These calculated values have been blurred a little, so none is exact

[approximate HSE06] wurtzite AlN, vacancy on the N site beside a Mg atom occupying an Al site: binding energy of the complex formed via Mg_Al(-1) + v_N(+3) → Mg_Al–v_N(+2) = 1.98 eV